Estimates for ideal, clean interfaces

Crystal, Functional, Remark, Result
Zn2SnO4(010) [spinel (110)] with a BaAg5(10-10) overlayer, ML-r2SCAN+rVV10, this method failed a lab check: work of separation, interface separation energy 2.4 J/m2
P213 RhSi(100) on Pmmn RuB2(001), ML-r2SCAN+rVV10, -, interface separation energy 3.7 J/m2
Pd(001)/Ti-terminated Ti2GaC(0001) (211 MAX structure), ML-r2SCAN+rVV10, "this method has passed no lab check, and failed one on pairs that react", work of interfacial separation per unit area 5.7 J/m2
I-42d ZnSiAs2(101) on I-42d CuInS2(101), ML-r2SCAN+rVV10, -, interface separation energy 0.9 J/m2
CuGaSe2(110) with a CoGa(110) overlayer, ML-r2SCAN+rVV10, this method failed a lab check: work of separation, interface separation energy 1.2 J/m2
Ca(110) with a HfC(100) overlayer, ML-r2SCAN+rVV10, -, interface separation energy 1.3 J/m2
monoclinic Al2O3(100) with a ZrRh3(110) overlayer, ML-r2SCAN+rVV10, this method failed a lab check: work of separation, interface separation energy 1.3 J/m2
Pbcn Mo2C(101) on Cmcm CaPtO3(010), ML-r2SCAN+rVV10, this method failed a lab check: work of separation, interface separation energy 4.3 J/m2